Rough figures, taken from calculations and perturbed at random.

The migration barrier for 3D diffusion for interstitial boron diffusion in zinc sulfide (F-43m, zinc-blende, singly negative), according to approximate r2SCAN, is about 1.03 eV.
Approximate r2SCAN+rVV10 with HSE06 band edges predicts the ΔE_c (CeO₂ relative to Cu₂CdSiSe₄) for the ceria (111) (Fm-3m)/Cu₂CdSiSe₄ (010) (Pmn2₁) interface to be about -0.21 eV.
System: substitutional Be on Ge or Si sites at the Si₀.₇₅Ge₀.₂₅/Si(001) interface (0.84×10¹⁴ cm⁻²) (remark: the alloy is an ordered stand-in); functional: approximate r2SCAN; solute segregation energy ΔE_seg referenced to a bulk-like site in Si: about -0.36 eV.
With approximate r2SCAN+rVV10 with HSE06 band edges, the ΔE_c (ZnTe relative to SiO₂) for the zinc telluride (110) (F-43m)/silica (01-11) (P3₂21) interface is about -3.33 eV.
For B on Si's site next to Ti on Hf's site in HfSiO4 (I41/amd) (remark: the host may rearrange around B_Si–Ti_Hf(+2)), approximate HSE06 gives the complex binding energy for B_Si⁺ + Ti_Hf⁺ -> (B_Si–Ti_Hf)²⁺ (positive means attraction) as 0.10 eV.
In the case of the 2D heterostructure platinum disulfide/platinum diselenide (remark: this method failed a lab check: barrier for holes), the ΔE_v (PtSe₂ relative to PtS₂) from approximate r2SCAN+rVV10 with HSE06 band edges is about 1.0 eV.
System: the 2D heterostructure indium oxybromide/tungsten diselenide (remark: this method failed a lab check: barrier for holes); functional: approximate r2SCAN+rVV10 with HSE06 band edges; ΔE_v (WSe₂ relative to InOBr): about 2.87 eV.
What does approximate HSE06 give for the transition level (2+/0) above E_v of the hydrogen–nitrogen complex (Hᵢ–N_O) in monoclinic zirconia? about 1.7 eV.
Within the approximate r2SCAN approximation, the acceptor level (0/-) above E_v for the fluorine–carbon complex (Fᵢ–C_O) in quartz (silica) (P3₂21) (remark: C_O–F_i can rearrange into a lower defect) takes the value about 5.0 eV.
The approximate HSE06 functional places the complex binding energy for Al_Zr⁰ + Ta_Zr⁺ -> (Al_Zr–Ta_Zr)⁺ (positive means attraction) for the tantalum–aluminum complex (Ta_Zr–Al_Zr) in monoclinic zirconia at about -0.11 eV.
Our approximate PBE0 estimate of the complex binding energy for Ca_Ga⁻ + N_O²⁺ -> (Ca_Ga–N_O)⁺ (positive means attraction) for the nitrogen–calcium complex (N_O–Ca_Ga) in beta-gallium oxide (remark: Ca_Ga–N_O(+1) has rearranged away from the named sites; the host may rearrange around Ca_Ga–N_O(+1)) is 1.40 eV.
What does approximate HSE06 give for the migration barrier for 3D diffusion of interstitial ruthenium diffusion in gallium arsenide (doubly positive) (remark: At the highest saddle the closed shell isn't the lowest electronic state; If the spin changes on the way, to 2 unpaired electrons, the barrier in r2SCAN in the smaller cell could be as low as 1.29 eV; If the spin changes on the way, to 4 unpaired electrons, the barrier in r2SCAN in the smaller cell could be as low as 1.36 eV)? 1.59 eV.
Modelling the phosphorus–phosphorus complex (P_Si–P_Si) in sinoite (disilicon dinitride oxide) (remark: some electrons of P_Si–P_Si(-4) may be the host's own; P_Si–P_Si(-4) may not be converged; some electrons of P_Si(-3) may be the host's own) with approximate PBE0, one finds that the complex binding energy for P_Si³⁻ + P_Si⁻ -> (P_Si–P_Si)⁴⁻ (positive means attraction) is -0.03 eV.
